Neural-network predictions for known or invented materials (not first-principles results):

ML-r2SCAN+rVV10 gives RbTaMoSe2S2 [Pmm2] a conduction-band effective mass of 0.90 m0.
ML-r2SCAN+rVV10 gives KPrGeSe4 [P21] a conduction-band effective mass of 0.94 m0.
ML-r2SCAN+U+rVV10 gives CHfO5 [P1] a conduction-band effective mass of 2.76 m0.
ML-r2SCAN+rVV10 gives K6O2Te [C2/m] a conduction-band effective mass of 0.37 m0.
ML-DFT (r2SCAN) predicts that ordered Rb1.5Na0.5CrO4 [P-3m1] has a conduction-band effective mass of 7.3 m0.
ML-r2SCAN+rVV10 predicts that AlLaTe2 [Pm] has a conduction-band effective mass of 0.43 m0.
ML-r2SCAN+rVV10 predicts that Ce2S2Te [P-3m1] has a conduction-band effective mass of 7.0 m0.
ML-r2SCAN+rVV10 gives C16H8I2Cl4O2 [P-1] a conduction-band effective mass of 4.3 m0.
ML-r2SCAN+rVV10 gives Cu4Mg4Po9Te3Y4 [P2/c] a conduction-band effective mass of 0.43 m0.
ML-DFT (r2SCAN) predicts that Ba2Mg7ScVO13 [P21/c] has a conduction-band effective mass of 12.8 m0.
ML-r2SCAN, without spin-orbit coupling, over all directions gives Al3GaW2N8 [I222] a conduction-band effective mass of 0.63 m0.
ML-r2SCAN+rVV10 gives BrI2KSr [Cmcm] a conduction-band effective mass of 0.58 m0.
ML-r2SCAN+U predicts that F6Rb3Sb [P-1] has a conduction-band effective mass of 2.12 m0.
ML-r2SCAN+rVV10 gives AgCl5Pb2 [C2/c] a conduction-band effective mass of 0.82 m0.
ML-DFT (r2SCAN) gives H4Li2MgO6Sr2 [P21/c] a conduction-band effective mass of 0.50 m0.
ML-DFT (r2SCAN) predicts that YBi2InO6 [P21/c] has a conduction-band effective mass of 0.95 m0.
ML-r2SCAN+rVV10 gives AlTe [P-3m1] a conduction-band effective mass of 0.42 m0.
ML-r2SCAN+U+rVV10 predicts that NaMnGaCl6 [P-31c] has a conduction-band effective mass of 1.40 m0.
ML-DFT (r2SCAN) gives Y3Lu9Zn9Sb16Au3 [I-43d] a conduction-band effective mass of 0.41 m0.
ML-r2SCAN+rVV10 predicts that La2PbSe6W [P63mc] has a conduction-band effective mass of 2.00 m0.
ML-r2SCAN+rVV10 predicts that Ba3GeS5 [Pnma] has a conduction-band effective mass of 0.97 m0.
ML-r2SCAN+rVV10 predicts that FeS3Te [P21/c] has a conduction-band effective mass of 1.71 m0.
ML-DFT (r2SCAN) predicts that Hf2O6Zr [I4/m] has a conduction-band effective mass of 1.15 m0.
ML-r2SCAN+rVV10 gives CdFrLiTe2 [I-4m2] a conduction-band effective mass of 0.195 m0.
ML-r2SCAN+rVV10 gives Br2ClK3 [P-3m1] a conduction-band effective mass of 0.41 m0.
ML-r2SCAN+rVV10 predicts that C2HCsN8 [Pc] has a conduction-band effective mass of 11.8 m0.
ML-DFT (r2SCAN) predicts that Zn3WN4 [Pmn21] has a conduction-band effective mass of 1.49 m0.
ML-DFT (r2SCAN) predicts that AcBi2LaO2Te4 [R3] has a conduction-band effective mass of 0.32 m0.
ML-r2SCAN+rVV10 predicts that C4H4CoN2O10Ti4 [P21/m] has a conduction-band effective mass of 7.1 m0.
ML-DFT (r2SCAN) predicts that RbKSeO4 [P63] has a conduction-band effective mass of 0.59 m0.
ML-r2SCAN+rVV10 gives C9H8MgN2O6 [Cc] a conduction-band effective mass of 7.5 m0.
ML-HSE06 with spin-orbit coupling where it matters, over all directions gives Mg3Se8SiTeZn4 [P-1] a conduction-band effective mass of 0.215 m0.